{"compound": "Cs2TiTeS2", "space_group": "#63", "method": "ML-r²SCAN+rVV10", "m_e* [m_e]": 1.11}
{"compound": "WAg2Se4 (2L)", "method": "ML-r²SCAN+rVV10", "remark": "this method failed a lab check", "separation work [J m⁻²]": 0.280}
{"compound": "Y10AgGePd2Rh2", "space_group": "#1", "method": "ML-r2SCAN meta-GGA", "estimated energy band gap [eV]": 0.00}
{"compound": "TlSc2PS2", "space_group": "P312", "method": "ML-r2SCAN meta-GGA", "r2SCAN-calculated ε_inf": 9.2}